Surrogate-model predictions

| Crystal | Symmetry | System | Method | Result |
|---|---|---|---|---|
| HfSiO4 | I41/amd | Ta migration by the interstitial mechanism, zircon-type, charge +3 | ML-hybrid DFT (HSE06) | migration barrier 0.67 eV |
| w-aluminum nitride | - | complex formed by a Mn-on-Al substitution and a C-on-N substitution | estimated hybrid DFT (HSE06) | pair binding energy (positive means attraction) for Fermi level at the valence band maximum -0.28 eV |